Predictions of a model fitted to DFT for materials that may not exist (not simulated directly)

Task: estimate the ML-DFT (r2SCAN) result for La3Zn2In (space group Cmmm, no. 65).
Answer: LSPR quality factor −ε′/ε″ (λ = 633 nm) 0.19